Approximate values from a learned model for known or invented materials (not first-principles results):

We ran ML-DFT (r2SCAN) on Al3NiRh4 (P4/mmm) and found that its reflectivity (450 nm) is 53.8 %.

When a Mg4NiO5(101) slab (C2/m) is calculated with ML-r2SCAN+U, the estimated energy gap at the surface is 3.28 eV.

When P2Pd2Tl (I4/mmm) is calculated with ML-DFT (r2SCAN), the average imaginary part of the interband relative permittivity (800–2500 nm) is 21.5.

When Co4HfZn8 (I4/mmm) is calculated with ML-DFT (r2SCAN), the unscreened intraband plasma energy is 3.79 eV.